Among its properties, Sr2Si0.76Ge0.24 has an ML-estimated band gap of 1.2 electron volts.

Among its properties, Zn0.5Sn1.5N2 has an ML-estimated direct gap of 1.26 electron-volts.

Among its properties, SnH5CI1.7Br1.3N2 has an ML-estimated band gap of 2.0 electron volts.

Among its properties, GdK0.25Rb0.75Te4 has an ML-estimated band gap of 1.1 electron volts.

Among its properties, Ba3B1.7Sb0.3S6 has an ML-estimated band gap of 3.1 electron volts.

Among its properties, SrCdGeO4 has an ML-estimated band gap of 4.4 electron volts.

Among its properties, P63/mmc K3Sb2Br9 has an ML-estimated elastic constant C33 of 23.9 gigapascals.

Among its properties, Rb1.44Mn5Ti3O16 has an ML-estimated volume per atom of 13.6 Å³.

Among its properties, Mo0.1W0.9O2 has an ML-estimated band gap of 1.1 electron volts.

Among its properties, HAuSi2 has an ML-estimated modulus of compression of 38.6 GPa.

Among its properties, Ti2Al0.86Sn0.14C has an ML-estimated hardness of 3.18 GPa.

Among its properties, Be0.09Mg0.91O has an ML-estimated dielectric constant of 9.

Among its properties, NaTl3Mo2O8 has an ML-estimated refractive index of 2.01.

Among its properties, Rb0.94Cs0.06SO2F has an ML-estimated volume per atom of 20 Å³.

Among its properties, K2CuO2 has an ML-estimated enthalpy of formation of -1.32 eV/atom.

Among its properties, Zn2SiS4 has an ML-estimated CTE of 7.6 10⁻⁶/K.